In$_{8}$AsP$_{7}$ (#6); ML-r2SCAN and r2SCAN+rVV10; ε$_{s}$: 12.5
LaIn$_{3}$S$_{6}$ (#11); ML-r2SCAN and r2SCAN+rVV10; ε$_{s}$: 21.0
Ga$_{2}$AlSb$_{3}$ (#119); ML-r2SCAN and r2SCAN+rVV10; ε$_{s}$: 14.3
Sr8Gd6HfGe12PtO45 (P21); ML-r2SCAN and HSE06; ε$_{s}$: 12.0
Ba$_{3}$SrLa$_{4}$F$_{20}$ (#1); ML-r²SCAN; ε$_{s}$: 12.1
CaMgBe4N4 (P-3m1); ML-r2SCAN and HSE06; ε$_{s}$: 13.4
ZnMo$_{2}$O$_{7}$ (#4); ML-r²SCAN; ε$_{s}$: 6.7
Na$_{3}$LiMgCr$_{2}$F$_{12}$ (#182); ML-r2SCAN+U, with HSE06's ε∞; ε$_{s}$: 6.07
AgScO2 (P63/mmc); ML-r²SCAN; ε$_{s}$: 12.1
Sc$_{2}$CaTe$_{4}$ (#12); ML-r2SCAN and r2SCAN+rVV10; ε$_{s}$: 17.3
MgB$_{2}$TeSe$_{3}$ (#1); ML-r2SCAN and r2SCAN+rVV10; ε$_{s}$: 8.7
AgLa$_{2}$IrO$_{6}$ (#14); ML-r2SCAN and HSE06; ε$_{s}$: 21.8
WMo3Se4O4 (P3m1); ML-r2SCAN and r2SCAN+rVV10; ε$_{s}$: 13.0
Fe$_{4}$SiMoP$_{4}$O$_{20}$ (#2); ML-r2SCAN+U and HSE06; ε$_{s}$: 9.9
LaCuSi$_{2}$Se$_{2}$O$_{2}$ (#14); ML-r²SCAN; ε$_{s}$: 13.2
Pb$_{3}$Si$_{2}$TiO$_{9}$ (#8); ML-r²SCAN; ε$_{s}$: 30.2